Estimated by a model fitted to DFT

GaN, magnesium–bromine complex (Mg_Ga–Br_N) | ML-estimated HSE06 | complex binding energy for Br_N (q = +2) + Mg_Ga (q = -1) → (Br_N–Mg_Ga) (q = +1) (positive = bound) 1.34 eV
zircon-type ZrSiO₄, sodium–iron complex (Na_Zr–Fe_Si) | ML-estimated HSE06 | complex binding energy for Fe_Si (q = +1) + Na_Zr (q = 0) → (Fe_Si–Na_Zr) (q = +1) (positive = bound) 0.75 eV
beta-Ga2O3 in C2/m, Be on Ga's site next to interstitial O | estimated HSE06 | complex binding energy for neutral pair from neutral constituents (positive = bound) 1.58 eV
monoclinic HfO2 in P21/c, Ag on Hf's site next to Br on O's site | estimated HSE06 | complex binding energy for Ag_Hf (q = -1) + Br_O (q = +3) → (Ag_Hf–Br_O) (q = +2) (positive = bound) 2.35 eV
α-quartz SiO2 in P3221, Sc on Si's site next to interstitial F | estimated HSE06 | complex binding energy for neutral pair from neutral constituents (positive = bound) 1.67 eV
InGaZnO4 in P2/m, Li on Zn's site next to Sr on Ga's site, an ordered alloy | ML-predicted HSE06 | complex binding energy for Li_Zn (q = -1) + Sr_Ga (q = 0) → (Li_Zn–Sr_Ga) (q = -1) (positive = bound) 0.37 eV
theta-Al₂O₃, manganese–phosphorus complex (Mnᵢ–P_O) | ML-predicted HSE06 | complex binding energy for neutral pair from neutral constituents (positive = bound) 2.64 eV
ZrHfO₄ in Pc, yttrium–potassium complex (Y_Hf–K_Zr), ordered alloy structure | surrogate HSE06 | complex binding energy for K_Zr (q = +1) + Y_Hf (q = 0) → (K_Zr–Y_Hf) (q = +1) (positive = bound) 0.34 eV